Machine-learning estimates for possibly hypothetical materials (not simulated directly)

Formula, Symmetry, System, Theory, Remark, Result
Bi2PdZrO6, C2, "Fe_Bi defect, in the growth that favours it most", ML-r²SCAN with HSE06 band edges, further charges may be stable, formation energy with the Fermi level at midgap 1.33 eV
La2NHCl2, Ibam, S_Cl defect, "an ML model of the study of a defect (r²SCAN, against HSE06's band edges)", further charges may be stable, "formation energy of the defect with the Fermi level at mid-gap, under growth conditions that favour it 1.09 eV"